crystal  space group  functional  result
Fr2CaHgCl6  Fm-3m  ML-r2SCAN with spin–orbit coupling  conduction-band spin-splitting coefficient α 0.0000 eV Å
La5Si2Sn  I4/mcm, No. 140  ML-r²SCAN  cohesion energy calculated with SO coupling 4.68 eV atom⁻¹